ML-r2SCAN meta-GGA predicts that Dy5Rh2B6 (space group #166) has a Debye temperature of 378 K.